Estimates, from a fitted model

For each compound: ML-estimated band gap energy [eV]; ML-estimated formation enthalpy per atom [eV/atom]; ML-estimated Knoop hardness [gigapascals]; ML-estimated average volume per atom [Å³]
LiAgHgGeSe4 [I-4] = 1.23 -0.47 1.45 24.7
SnH₅CI₂.₂Br₀.₈N₂ = 1.77 -0.33 1.03 20.0
YNb(PbO₃)₂ [Pm3̄m] = 3.07 -2.48 4.67 14.54
GaP0.42Sb0.58 = 1.25 -0.34 6.2 24.6
dysprosium silver zirconium sulfide (DyAgZrS₄) = 1.74 -1.64 2.74 22.9
silver gallium indium sulfide (AgGa₀.₅₄In₀.₄₆S₂) = 2.26 -0.58 2.10 22.7
TlIn2AgGeS6 = 2.32 -0.56 2.07 24.7
potassium neodymium oxide (KNd₃O₆) = 4.14 -3.21 5.9 16.09